Estimates, from a fitted model

Columns: ML-estimated ε_0; ML-estimated Debye temperature θ_D [kelvin]
TaAlCO6 = 13, 505
K2Mg2Ge2O7 = 7.4, 449
Ba2TiIrO6 = 31, 382
Li₂CS₃ = 6.5, 267
ZnSnB2O6 = 10, 564
Ge2S5Ag2 = 9, 208
Ca2CeHf2GeO10 (C2) = 19, 441
KAl3O5 = 7.6, 594
PrSc0.94Fe0.06O3 = 25, 514
KAgMoSe₄ = 11, 147
Li₂TeF₄ = 6.7, 284
Sr₀.₈₉TiZn₀.₁₁O₃ = 260, 516
Bi₀.₃₈Y₀.₆₂VO₄ = 22, 384
O₆SmTaZr = 30, 455
HoZrNbO₆ = 24, 469
PrCrSe₃ = 21, 270
Pb₀.₆₄Ge₀.₃₆Se = 90, 173
Hf0.7Ti0.001O2.299 = 13, 422
Na₀.₅Rb₀.₅BeAs = 11, 321
CdAlRhO4 = 10, 433
Sr₅I₆P₂O₇ = 7.8, 188
rubidium hydrogen sulfide (RbHS) = 6.1, 175
orthorhombic Te₂NiC₇Pb (Pbcm) = 11, 202
Ba₀.₈Sr₃.₂Nd₂Cu₂O₉ = 18, 386
Sr₄La₃Bi₃Sb₂O₁₈ = 34, 360
Li₅.₇AsS₄.₂O₁.₀₅Cl₁.₃ = 7.1, 330
NaVCuAg₂Se₅ = 9, 161
RbFe(SF₄)₂ = 5.1, 234
Ba₃La₀.₉₉Tb₀.₀₁Nb₃O₁₂ = 49, 382
Bi₀.₁₄Y₀.₈₆VO₄ = 14, 435
AgTa0.67Nb0.33O3 = 380, 363
Ca₃Nb₂O₈ = 16, 473